Estimates, from a fitted model

For each compound: ML-estimated band gap E_g [eV]; ML-estimated static relative permittivity; ML-estimated thermal conductivity λ [W/mK]
Na2In2Sn0.3Ge0.7S6 3.01 8.6 1.4
Cs3Sb0.43Bi1.57Cl9 2.93 11.1 0.30
LiCdPS4 [I-4] 3.35 8.5 1.8
RbPNF3 7.10 4.88 1.2
Co0.11In0.89NaTe2 1.37 17.3 0.64
Ba2Sc0.2In1.8O5 3.16 16.1 2.1
Ba0.55Sr0.45TiO3 3.38 636 4.1
Ca0.1Mg0.9SnN2 2.39 12.5 13
La1.2Bi0.8S3 1.22 41.2 0.8
AuI3 1.00 8.3 0.71
BaHgSe1.8Zr0.2 1.50 20.5 0.37
Ba3CaIrO6 0.86 14.9 1.8
Hg3Nb2O8 3.28 16.8 1.5
K1.92Na0.08Si2S5 3.85 6.8 1.2
Yb1.3Cu0.7Te2.1 0.94 16.7 1.3
Cs0.08Na0.92Cl 8.29 5.9 3.1
PbTe0.5335O0.0165Se0.35S0.1 0.34 308 0.9
Mn0.08Sn0.92O2 3.59 13.7 39
La1.1Bi0.9S3 1.03 45.7 0.69
AlPdBr4 2.69 4.91 1.0
Ca2SiSe4 2.82 9.3 1.6
NbAg3Te4 1.43 7.7 1.1
CuGeS2 1.86 11.7 3.2
In4C3 0.86 19.9 10